{"formula": "AuAgHf4", "sg": "P4/mmm", "xc": "ML-DFT (r2SCAN)", "−ε1/ε2 at 633 nm": 0.00}
{"formula": "Ca7La8Sc8InPt16", "sg": "P3m1", "xc": "ML-DFT (r2SCAN)", "−ε1/ε2 at 633 nm": 0.32}
{"formula": "Ag12Zn4Y3Ba", "sg": "Ibam", "xc": "ML-DFT (r2SCAN)", "−ε1/ε2 at 633 nm": 1.20}
{"formula": "Au2Rh25Ga20Zn3", "sg": "P2/m", "xc": "ML-DFT (r2SCAN)", "−ε1/ε2 at 633 nm": 0.03}
{"formula": "V2Ti6Zr4LaCa2Ge4", "sg": "P1", "xc": "ML-DFT (r2SCAN)", "−ε1/ε2 at 633 nm": 0.01}
{"formula": "BaNi8Zr3", "sg": "R3m", "xc": "ML-DFT (r2SCAN)", "−ε1/ε2 at 633 nm": 0.24}
{"formula": "Ru3Ag6Cu2In4Mg12", "sg": "P-3m1", "xc": "ML-DFT (r2SCAN)", "−ε1/ε2 at 633 nm": 0.38}
{"formula": "AgAuScY", "sg": "F-43m", "xc": "ML-DFT (r2SCAN)", "−ε1/ε2 at 633 nm": 0.57}
{"formula": "YIr2Pd", "sg": "R3", "xc": "ML-DFT (r2SCAN)", "−ε1/ε2 at 633 nm": 0.17}
{"formula": "Rh2Pd8Cu2Zn12Ca", "sg": "P-4m2", "xc": "ML-DFT (r2SCAN)", "−ε1/ε2 at 633 nm": 0.62}
{"formula": "ScPd3Au2", "sg": "C2/m", "xc": "ML-DFT (r2SCAN)", "−ε1/ε2 at 633 nm": 0.06}
{"formula": "La2YMg2Al7Cu4", "sg": "R-3m", "xc": "ML-DFT (r2SCAN)", "−ε1/ε2 at 633 nm": 0.10}
{"formula": "Sb7Te", "sg": "P-3m1", "xc": "ML-r2SCAN+rVV10", "−ε1/ε2 at 633 nm": 0.52}
{"formula": "Zn3Pd2Mo", "sg": "Cmmm", "xc": "ML-DFT (r2SCAN)", "−ε1/ε2 at 633 nm": 0.11}
{"formula": "Cu2La2Si", "sg": "Cmmm", "xc": "ML-DFT (r2SCAN)", "−ε1/ε2 at 633 nm": 0.12}
{"formula": "Cr8Co", "sg": "Fmmm", "xc": "ML-DFT (r2SCAN)", "−ε1/ε2 at 633 nm": 0.00}
{"formula": "ZnPtTm", "sg": "Pnma", "xc": "ML-DFT (r2SCAN)", "−ε1/ε2 at 633 nm": 0.33}
{"formula": "InNi5La12", "sg": "Immm", "xc": "ML-DFT (r2SCAN)", "−ε1/ε2 at 633 nm": 0.36}
{"formula": "PuGa3", "sg": "Pm-3m", "xc": "ML-DFT (r2SCAN)", "−ε1/ε2 at 633 nm": 0.22}
{"formula": "ScZr7P8", "sg": "Fm-3m", "xc": "ML-DFT (r2SCAN)", "−ε1/ε2 at 633 nm": 0.00}
{"formula": "Ga7NiLa2", "sg": "P-4m2", "xc": "ML-DFT (r2SCAN)", "−ε1/ε2 at 633 nm": 0.15}
{"formula": "PtAlIrFe", "sg": "P-6m2", "xc": "ML-DFT (r2SCAN)", "−ε1/ε2 at 633 nm": 0.02}
{"formula": "Ag4ZnGe", "sg": "F-43m", "xc": "ML-DFT (r2SCAN)", "−ε1/ε2 at 633 nm": 0.94}
{"formula": "Sc5C2", "sg": "C2/m", "xc": "ML-DFT (r2SCAN)", "−ε1/ε2 at 633 nm": 0.02}